Task: estimate the ML-DFT-r2SCAN result for YAlGeO (space group R3̄m, No. 166).
Answer: average electron effective mass 0.6 m0